Q: What does ML-r²SCAN give for Ba1 Cd2 Mg4 [P4_2/mnm, No. 136]?
A: The bulk modulus B_0 is 35.2 GPa.